Task: estimate the ML-r²SCAN result for RbCaV3O9 [P-6c2].
Answer: maximum phonon wavenumber 1032 1/cm